Task: estimate the ML-r2SCAN+rVV10 result for Sn2TaF9 [P-1].
Answer: me* (DOS) 10.8 mₑ

Q: What does ML-r2SCAN give for Tl3In(BO3)2 [P21/c]?
A: The predicted volumetric deformation potential of the energy gap is 1.60 eV.

Q: What does ML-r2SCAN give for TiZn3In2Sn2P8 [I-4] (at 300 K)?
A: The v_median of heat-carrying phonons is 2.56 km/s.

Task: estimate the ML-r2SCAN+rVV10 result for CsAlIF4 [C2/m].
Answer: me* (DOS) 5.6 mₑ

Task: estimate the ML-r2SCAN+U result for Rb2Cr3O8 [P-1].
Answer: vibrational free energy at 50 K 67.4 meV per atom

Q: What does ML-r2SCAN give for Zr2TiGe9 [P4/mmm]?
A: The product of electrical resistivity ρ and carrier mean free path λ is 9.9 ×10⁻¹⁶ Ω m².

Task: estimate the ML-r2SCAN+U result for Li2MgW2O8 [P-1].
Answer: widest phononic band gap 21 cm^-1

Task: estimate the ML-r2SCAN result for Tm4BC2 [Cmcm].
Answer: compressional wave velocity 4.33 km/s